Approximate values: calculated results with some random noise added.

Note on the F_O–Va_Si complex in zircon (ZrSiO4) (remark: F_O–v_Si can rearrange into a lower defect): metastable trap depth E_c − E_t (0/−1) with approximate DFT-HSE06 is 3.6 eV.
When the Te_As–H_i complex in gallium arsenide is treated with approximate DFT-HSE06, the metastable trap depth E_c − E_t (+2/+1) is 0.28 eV.
Approximate DFT-HSE06 puts the metastable trap depth E_c − E_t (0/−1) for the P_Si–O_i complex in 4H-silicon carbide at 1.6 eV.
In the case of C on O's site next to S on O's site in monoclinic HfO2 (P21/c) (remark: the host may rearrange around C_O–S_O(+8); C_O–S_O(+8) may not be converged; a level of C_O–S_O may be missing), the metastable trap depth E_c − E_t (+8/+7) from approximate DFT-HSE06 is about 4.3 eV.
The table lists the approximate DFT-HSE06 metastable trap depth E_c − E_t (−3/−4) for the Ga_Hf–La_Zr complex in ordered Hf0.5Zr0.5O2 (No. 7, an ordered alloy) (remark: some electrons of Ga_Hf–La_Zr(-4) may be the host's own; the host may rearrange around Ga_Hf–La_Zr(-4)) as -0.02 eV.
The predicted metastable trap depth E_c − E_t (+4/+3) for the N_O–Ti_Ga complex in monoclinic gallium(III) oxide (remark: N_O–Ti_Ga(+4) may not be converged), using approximate DFT-HSE06, is about 3.1 eV.
Note that the approximate DFT-HSE06 metastable trap depth E_c − E_t (0/−1) for C on O's site next to Si on Hf's site in HfO2 (Pca21) is about 3.00 eV.
For the metastable trap depth E_c − E_t (0/−1) for Hf on Zr's site next to interstitial O in monoclinic ZrO2 (P21/c), the approximate DFT-HSE06 value is 2.18 eV.
Property: metastable trap depth E_c − E_t (0/−1); system: the Ca_Zr–H_i complex in monoclinic zirconium dioxide (No. 14); approximate DFT-HSE06 value: about 4.50 eV.
For C on O's site next to Ta on Hf's site in HfZrO4 (Pc, an ordered alloy) (remark: some electrons of C_O–Ta_Hf(-5) may be the host's own), the metastable trap depth E_c − E_t (−4/−5) expected from approximate DFT-HSE06 is about 0.3 eV.
At the approximate DFT-HSE06 level, the metastable trap depth E_c − E_t (+2/+1) for a F_C center in 4H-silicon carbide (No. 186) is 1.8 eV.
